Approximate values from a learned model (not first-principles results):

OsP₂ (010) surface [Pnnm] by ML-r2SCAN meta-GGA → predicted surface gap 0.29 eV
SrFeF₄ (100) surface [Cmc2₁] by ML-r2SCAN+U → predicted surface gap 2.91 eV
Sb(SO₄)F₃ (102) surface [P4/mmm] by ML-r2SCAN+rVV10 → predicted surface gap 3.51 eV
ScMoP₃ (11-20) surface [R3c] by ML-r2SCAN meta-GGA → predicted surface gap 0.31 eV